Task: estimate the ML-r²SCAN and HSE06 result for Ba₃Mo₂O₉ (R3̄m).
Answer: absolute infrared intensity of the most intense band 4044 km/mol

Task: estimate the ML-HSE06 result for Sc₇CrO₁₂ (C2/c).
Answer: maximum on-site magnetic moment 2.47 μB

Q: What does ML-r²SCAN+rVV10 give for Ba₂DyRh (R3m)?
A: The energy of cohesion is 3.99 eV atom⁻¹.

Task: estimate the ML-r²SCAN result for CaTiPt₂Zn₂ (P3̄m1).
Answer: E_coh with spin-orbit coupling 4.07 eV atom⁻¹

Task: estimate the ML-r²SCAN+U+rVV10 result for Na₂MnCl₆ (R3m).
Answer: volume per atom 23.6 Å³ per atom

Task: estimate the ML-r²SCAN result for MgGaGeN₃ (P3m1).
Answer: absolute infrared intensity of the most intense band 1802 km/mol

Q: What does ML-r²SCAN give for Sr₈In₃Sn₁₂MoPd₁₆ (I4/mmm)?
A: The reflectance at 650 nm is 62.7 %.

Q: What does ML-r²SCAN give for SrV₂O₆ (C2/c)?
A: The electron polaron stabilization energy is 344 meV.

Q: What does ML-r²SCAN shifted to the HSE06 gap + spin-orbit coupling give for Ba₃ZnO₄ (R3̄c)?
A: The direct absorption coefficient at 589 nm is 0.0 per μm.

Task: estimate the ML-r²SCAN result for FrPbBiCl₆ (P2₁/c).
Answer: non-SOC r2SCAN band gap 3.73 eV

Q: What does ML-r²SCAN+rVV10 give for Y₂AuS (Cmcm)?
A: The lowest plasma frequency ω_p is 1.94 eV.

Q: What does ML-r²SCAN+U and PBEsol+U give for Sr3PdMo2O9 (C2)?
A: The absolute infrared intensity of the most intense band is 3081 km/mol.

Task: estimate the ML-r²SCAN+rVV10 result for La₄AlSn₃Te₂₀ (P2₁/c).
Answer: energy of cohesion 3.67 eV atom⁻¹

Q: What does ML-r²SCAN+U give for BaMn₂PaO₈ (P1̄)?
A: The Weiss constant θ is 23 K.

Q: What does ML-r²SCAN give for CuCa2Ta2O8 (C2/c)?
A: The E_coh with spin-orbit coupling is 6.34 eV atom⁻¹.

Task: estimate the ML-r²SCAN result for the (010) surface plane of Mg₂GaSbN₄ (Pmn2₁).
Answer: filled surface-state position with respect to the VB maximum 0.141 eV